| Formula | Space group | Theory | α_direct at λ = 589 nm [per μm] |
|---|---|---|---|
| YZn4CuMo2Pd2O15 | P21/c | ML-r2SCAN+U shifted to the HSE06 gap | 0.0 |
| KAgPb₂Br₆ | R3, #146 | ML-r2SCAN+rVV10 shifted to the HSE06 gap | 0.0 |
| H₂₉C₁₂S₄N₉ | P2₁/c, #14 | ML-r2SCAN shifted to the HSE06 gap | 0.0 |
| Ag₁₈C₂₄Br₂N₉O₆F | P1̄, #2 | ML-r2SCAN+rVV10 shifted to the HSE06 gap | 0.0 |
| LiCu₂H₃S₂O₁₀ | C2/m, #12 | ML-r2SCAN shifted to the HSE06 gap | 0.0 |
| ordered Ba₀.₅Ca₀.₅O | Pmmn, #59 | ML-r2SCAN+rVV10 shifted to the HSE06 gap | 0.0 |
| AgSc(TeO4)2 | R-3 | ML-r2SCAN shifted to the HSE06 gap | 0.0 |
| Ca₂Mg₃Zn₂WSe₂O₈ | C2/c, #15 | ML-r2SCAN shifted to the HSE06 gap | 0.0 |
| Zn₂NbGaO₆ | R3̄m, #166 | ML-r2SCAN+U shifted to the HSE06 gap | 0.0 |
| Ba₇SnP₆ | Ibam, #72 | ML-r2SCAN+rVV10 shifted to the HSE06 gap | 8.8 |
| Ba₂Rh₂NiW₂O₁₂ | R3̄m, #166 | ML-r2SCAN+U shifted to the HSE06 gap | 0.0 |
| SnReF6 | R-3 | ML-r2SCAN shifted to the HSE06 gap | 0.0 |
| Rb3Sn(HF2)F6 | C2/c | ML-r2SCAN shifted to the HSE06 gap | 0.0 |
| LiCdAsO₄ | Cmcm, #63 | ML-r2SCAN+rVV10 shifted to the HSE06 gap | 0.0 |
| Na2CdTe2 | Cmc21 | ML-r2SCAN+rVV10 shifted to the HSE06 gap | 1.0 |
| Ti2Cl5F | Amm2 | ML-r2SCAN+U+rVV10 shifted to the HSE06 gap | 0.0 |
| ZnNbF₆ | P1̄, #2 | ML-r2SCAN+rVV10 shifted to the HSE06 gap | 0.0 |
| Rb₂Te₃H₄C₂I₆ | P3m1, #156 | ML-r2SCAN+rVV10 shifted to the HSE06 gap | 9.9 |
| ZnMgFeF₆ | P4₂nm, #102 | ML-r2SCAN+U shifted to the HSE06 gap | 0.0 |
| Li₂Ca₂O₃ | C2/c, #15 | ML-r2SCAN shifted to the HSE06 gap | 0.0 |
| ordered Ba₀.₂₅Ca₀.₇₅Te | Cmmm, #65 | ML-r2SCAN+rVV10 shifted to the HSE06 gap | 0.0 |
| AgHg₃Pb₈F₂₀ | C2/m, #12 | ML-r2SCAN shifted to the HSE06 gap + SOC | 0.2 |
| K4Ag2InAlAs4 | I222 | ML-r2SCAN shifted to the HSE06 gap + SOC | 11.4 |
| Sr4Am2Cr2MoO14 | C2/m | ML-r2SCAN+U shifted to the HSE06 gap | 7.6 |
| Bi₂MgZrO₆ | R3, #146 | ML-r2SCAN shifted to the HSE06 gap | 0.0 |
| Cs₂CaSnBr₆ | P2₁/c, #14 | ML-r2SCAN+rVV10 shifted to the HSE06 gap | 0.0 |
| Ba₃Sr₂Mg₃Sn₄ | Pmc2₁, #26 | ML-r2SCAN shifted to the HSE06 gap | 63.5 |
| K₂TeSe₂ | P1̄, #2 | ML-r2SCAN+rVV10 shifted to the HSE06 gap | 18.4 |
| Ca2SnSiO4I2 | P-1 | ML-r2SCAN shifted to the HSE06 gap | 0.0 |
| Tl4Si2AsS5 | Ama2 | ML-r2SCAN+rVV10 shifted to the HSE06 gap | 0.2 |
| YGeBSeS₂ | Ima2, #46 | ML-r2SCAN shifted to the HSE06 gap | 8.9 |
| K₆MnTe₃Ru₂O₁₈ | P3̄1c, #163 | ML-r2SCAN+U shifted to the HSE06 gap | 0.1 |